Rough figures, taken from calculations and perturbed at random.

The short answer is that the approximate r²SCAN+rVV10 with HSE06 band edges band offset CBM(film) − CBM(substrate) for an orthorhombic AlGaN2(010) [wurtzite (10-10)]/tetragonal ZnF2(110) junction is 0.8 eV.
The approximate r²SCAN+rVV10 with HSE06 band edges prediction for the band offset CBM(film) − CBM(substrate) of I-42d CuAlS2(110) on P-4m2 HgCdTe2(112) [zincblende (110)] is about 1.9 eV.
In the case of P41212 MgAs4(100) on Pnma MoO3(100), the band offset CBM(film) − CBM(substrate) from approximate r²SCAN+rVV10 with HSE06 band edges is about -0.05 eV.
In the case of a tetragonal Bi2O2Te(103)/trigonal BaMg2P2(0001) junction, the band offset CBM(film) − CBM(substrate) from approximate r²SCAN+rVV10 with HSE06 band edges is about -1.19 eV.
With exchange and correlation described by approximate r²SCAN+rVV10 with HSE06 band edges, the band offset CBM(film) − CBM(substrate) for I4/mmm Ba4Sb2O(001) on Pbca HfO2(010) is -0.48 eV.
If you need the band offset CBM(film) − CBM(substrate) for C2/c Y2SiO5(10-1) on I41/amd ScVO4(100), approximate r²SCAN+rVV10 with HSE06 band edges gives 3.0 eV.
Turning to a rhombohedral LiTaO3(11-20)/trigonal CaCd2Sb2(10-11) junction, the approximate r²SCAN+rVV10 with HSE06 band edges band offset CBM(film) − CBM(substrate) amounts to about 0.0 eV.
The band offset CBM(film) − CBM(substrate) for R-3m BaTiF6(01-12) on I-42d CdSnAs2(110), according to approximate r²SCAN+rVV10 with HSE06 band edges, is about 0.9 eV.
Within the approximate r²SCAN+rVV10 with HSE06 band edges approximation, the band offset CBM(film) − CBM(substrate) for a tetragonal SrWO4(112)/K2NiF4-type Ba2ZrS4(110) junction takes the value 2.89 eV.
Approximate r²SCAN+rVV10 with HSE06 band edges band offset CBM(film) − CBM(substrate) for a tetragonal Si3Ge(112) [diamond structure (110)]/cubic PbSe(110) junction: about 0.6 eV.
Note that the approximate r²SCAN+rVV10 with HSE06 band edges band offset CBM(film) − CBM(substrate) for a monoclinic Ba2ZnO3(001)/orthorhombic Ca2SnO4(111) junction is about 0.5 eV.
As for a cubic MgRh2O4(100)/antiferroelectric PbZrO3(001) junction, the band offset CBM(film) − CBM(substrate) with approximate r²SCAN+rVV10 with HSE06 band edges comes out at -1.10 eV.
We report the approximate r²SCAN+rVV10 with HSE06 band edges band offset CBM(film) − CBM(substrate) for a pyrite-type PtAs2(100)/rhombohedral RbSmO2(0001) junction (remark: 4f levels left out) as about -4.44 eV.
Our approximate r²SCAN+rVV10 with HSE06 band edges estimate of the band offset CBM(film) − CBM(substrate) for a tetragonal CuAlSe2(103)/orthorhombic CdP2(100) junction is -0.27 eV.
